Task: estimate the ML-HSE06 + SOC result for AlSb/CdSe, pseudomorphic on GaSb(001) (remark: this method failed a lab check).
Answer: hole barrier from the first layer into the second 1.16 eV

Task: estimate the ML-HSE06 + SOC result for Ge/AlₓGa₁₋ₓAs (x = 0.6875), pseudomorphic on ZnSe₀.₉₃₇₅Te₀.₀₆₂₅(110) (remark: this method failed a lab check).
Answer: hole barrier from the first layer into the second 1.05 eV